Compound, Space group, System, Method, Remark, (+/0) thermodynamic transition level above the valence band edge [eV]
monoclinic lithium tetrafluoroaurate (LiAuF4), #15, substitutional O on the F site, ML-r²SCAN with HSE06 band edges, further charges may be stable, 0.83